The (101) face of monoclinic CdAsS2Br in #12 (from the bulk band edges) was studied in ML-hybrid DFT (HSE06), where its E_vac − E_VBM equals 6.38 eV.
Within ML-hybrid DFT (HSE06), the (11-20) face of rhombohedral BiFeO3 in #161 (from the bulk band edges) is found to have an E_vac − E_VBM of 7.32 eV.
The (010) face of monoclinic Ca2AsPO7 in #8 (from the bulk band edges) was studied in ML-DFT (r2SCAN), where its E_vac − E_VBM equals 6.73 eV.
The (201) face of monoclinic K3NaMg2Si2As4O18 in #6 (from the bulk band edges) was studied in ML-r²SCAN+rVV10, where its E_vac − E_VBM equals 7.04 eV.
Within ML-hybrid DFT (HSE06), the (301) face of stannite-type Ag2ZnSnS4 (from the bulk band edges) is found to have an E_vac − E_VBM of 6.33 eV.
The (110) surface of Cs2MnF4 in I4/mmm (from the bulk band edges) was studied in ML-hybrid DFT (HSE06), where its E_vac − E_VBM equals 5.70 eV.
The (112) face of orthorhombic Sr2HgF6 in #71 (from the bulk band edges) was studied in ML-hybrid DFT (HSE06), where its E_vac − E_VBM equals 8.78 eV.
The (001) face of orthorhombic CsBF4 in #62 (from the bulk band edges) was studied in ML-hybrid DFT (HSE06), where its E_vac − E_VBM equals 10.25 eV.
Within ML-hybrid DFT (HSE06), the (010) face of triclinic Sr2V2O7 in #2 (from the bulk band edges) is found to have an E_vac − E_VBM of 8.26 eV.
The (01-12) face of trigonal AlSiC2 in #164 (from the bulk band edges) was studied in ML-hybrid DFT (HSE06), where its E_vac − E_VBM equals 4.94 eV.
The (10-11) surface of AlF3 in R-3c (from the bulk band edges) was studied in ML-hybrid DFT (HSE06), where its E_vac − E_VBM equals 12.06 eV.
Within ML-hybrid DFT (HSE06), the (001) face of orthorhombic H23C31N9O6 in #51 (from the bulk band edges) is found to have an E_vac − E_VBM of 5.75 eV.
Within ML-DFT (r2SCAN), the (100) face of monoclinic Ba2YCu5Te6 in #12 (from the bulk band edges) is found to have an E_vac − E_VBM of 3.60 eV.
The (0001) surface of YBiAsCl3 in P-3 (from the bulk band edges) was studied in ML-hybrid DFT (HSE06), where its E_vac − E_VBM equals 6.22 eV.
The (001) face of orthorhombic Ca2OSe in #59 (from the bulk band edges) was studied in ML-DFT (r2SCAN), where its E_vac − E_VBM equals 4.51 eV.
The (100) face of orthorhombic ZnSiP2 in #33 (from the bulk band edges) was studied in ML-DFT (r2SCAN), where its E_vac − E_VBM equals 5.68 eV.
Within ML-r²SCAN+rVV10, the (11-1) face of monoclinic KNb3O8 in #14 (from the bulk band edges) is found to have an E_vac − E_VBM of 7.73 eV.
The (010) surface of Ca9In10Si12O48 in F222 (from the bulk band edges) was studied in ML-DFT (r2SCAN), where its E_vac − E_VBM equals 7.31 eV.
The (101) face of tetragonal Ca3V2O6 in #139 (from the bulk band edges) was studied in ML-hybrid DFT (HSE06), where its E_vac − E_VBM equals 3.89 eV.
Within ML-hybrid DFT (HSE06), the (111) face of monoclinic Si in #8 (from the bulk band edges) is found to have an E_vac − E_VBM of 5.09 eV.
Within ML-hybrid DFT (HSE06), the (110) face of cubic K2S in #225 (from the bulk band edges) is found to have an E_vac − E_VBM of 4.50 eV.
Within ML-hybrid DFT (HSE06), the (101) surface of Nd2MoO6 in I41/acd (from the bulk band edges) (remark: 4f levels left out) is found to have an E_vac − E_VBM of 7.01 eV.
The (130) face of orthorhombic Ba4In6O13 in #45 (from the bulk band edges) was studied in ML-DFT (r2SCAN), where its E_vac − E_VBM equals 4.67 eV.
The (010) face of orthorhombic BaF2 in #60 (from the bulk band edges) was studied in ML-hybrid DFT (HSE06), where its E_vac − E_VBM equals 8.29 eV.